Estimates, from a fitted model

Columns: ML-estimated zero-frequency dielectric constant; ML-estimated volume per atom [Å³ per atom]; ML-estimated band gap E_g [eV]
Ba2La0.036In0.95Ga0.05SbO6.054 is 18.0 14.11 3.34
YHPb4Se3O15 is 24.6 14.69 3.96
HgCs2Br4H2O is 7.3 28.7 3.36
Ca4YIn3O10 is 16.1 13.83 4.27
PbTi0.23Hf0.77O3 is 123 13.89 3.68
Ca2MgPb2O7 is 16.3 12.89 2.61
CrZnSr11Se3S12 is 11.1 25.8 2.15
Sr2TbNbO6 is 28.9 14.19 3.81
Mn2HfO4 (manganese hafnium oxide) (#55) is 16.3 11.93 3.52
TlCl3 (thallium chloride) (#12) is 9.0 28.7 3.45
WBiAgSO8 is 27.4 13.46 3.04
Y0.74VBi0.26O4 (yttrium vanadium bismuth oxide) is 18.4 13.49 2.90
La3Te2NO is 19.5 26.4 1.79
Li6BiSe6 (lithium bismuth selenide) is 15.3 21.3 1.28
Nb3NdS12Sr3 is 23.8 23.0 1.74
SmCdSbO is 27.6 21.6 1.36
CdSiSb2 is 15.2 29.2 0.99
Hg4In6Se13 is 14.1 27.9 1.26
In3Y5Se3O9 is 15.6 16.30 2.48
Ta0.35Nb0.65AgO3 (tantalum niobium silver oxide) is 364 12.21 2.75
ErSr4B3O10 is 10.5 13.47 5.97
SmLuO3 (samarium lutetium oxide) (#164) is 22.9 13.99 5.35
Li2Mo2O7 (lithium molybdenum oxide) is 9.3 12.95 3.54
Ni3Fe3B4P3O21 is 9.3 10.01 2.61
Sr2CdMoO6 (strontium cadmium molybdenum oxide) (#14) is 24.6 13.54 2.67
Mg1.8Fe0.2134Zn0.0066GeO4 is 8.2 10.94 3.91
ZrMnNb2O8 is 26.0 11.99 2.58
Be0.71Mg0.29O (beryllium magnesium oxide) is 8.4 7.86 9.03
Ta2Ba2Se3O2 (#14) is 18.1 21.8 0.78
TiK2Br6O18 is 10.9 15.64 3.65
Ho2NiO4 is 20.0 11.96 3.29
Y2O2Se (#164) is 12.8 17.17 3.71